Calculated results with some random noise added

Task: estimate the approximate DFT-HSE06 result for a nearest-neighbor La_Hf–Al_Hf pair in ordered Hf₀.₅Zr₀.₅O₂ (Pc) (ordered alloy structure) (remark: the host may rearrange around Al_Hf–La_Hf(+2); the host may rearrange around Al_Hf(+1); the host may rearrange around La_Hf(+1)).
Answer: pair binding energy (Al_Hf⁺¹ + La_Hf⁺¹ -> (Al_Hf–La_Hf)⁺², isolated defects minus complex) 1.72 eV

Task: estimate the approximate DFT-HSE06 result for Mn on Ga's site next to interstitial F in wurtzite GaN (P63mc) (remark: Mn_Ga–F_i can rearrange into a lower defect; F_i can rearrange into a lower defect).
Answer: pair binding energy (neutral defects, isolated defects minus complex) 1.23 eV